Compound & Theory & Remark & Predicted Tauc bandgap E$_g$ [eV] \\
\hline
Lu-Ti-Si-O glass (cation ratio Lu:Ti:Si = 60:32:8) & ML-r²SCAN with HSE06's shift & a learned potential made the glass; this method failed a lab check & 4.4 \\